Estimated by a model fitted to DFT

surrogate HSE06 gives an O interstitial beside Sc on the Si site in alpha-quartz SiO2 (remark: shallow levels aren't counted) a -1/-2 charge-state transition energy above the VBM of 5.08 eV. ML-predicted HSE06 gives Br in interstitial configuration in charge state -1 in bulk 2H-WS2 a rate-limiting migration barrier of 0.88 eV. ML-estimated HSE06 gives interstitial O atoms with charge +2 in C (Fd-3m) (diamond-cubic) a kinetic barrier to long-range diffusion of 4.09 eV. ML-r2SCAN gives Fe_W–V_W pair in W (Im-3m) (bcc) a migration energy of 1.9 eV. estimated r2SCAN gives Lu interstitial [+1] in HfO2 (P21/c) (monoclinic) an energy barrier for diffusion (excluding formation) of 2.34 eV. ML-HSE06 predicts that interstitial Se atoms with charge -2 in zircon, ZrSiO4 has a migration energy of 0.46 eV. ML-predicted HSE06 gives a single Si atom replacing Ge immediately neighbouring one Zn atom in place of a host Ge atom in diamond-cubic Ge a binding energy (attraction positive) for Si_Ge(0) + Zn_Ge(-2) → Si_Ge–Zn_Ge(-2) of -0.05 eV. surrogate HSE06 gives the Ag_Si-Zn_Si pair in silicon a fixed-charge binding energy (q = -1) of 1.69 eV. estimated r2SCAN predicts that the interstitial Ti atom in charge state +4 in YOF (rhombohedral) has a kinetic barrier to long-range diffusion of 2.02 eV. ML-estimated HSE06 predicts that the first-neighbour pair formed by Si occupying one Sn site and the O vacancy in rutile SnO2 has a neutral complex dissociation energy of 0.13 eV. ML-estimated HSE06 gives the P_Si-Zn_Hf complex in hafnon (HfSiO4) (remark: shallow levels aren't counted) a (+1/0) level measured from the valence band maximum of 0.66 eV. ML-HSE06 predicts that W at a Ga site beside a Li_Ga substitution in zinc-blende GaAs (remark: shallow levels aren't counted) has a 0/-1 transition level relative to the CBM (downward) of 0.43 eV.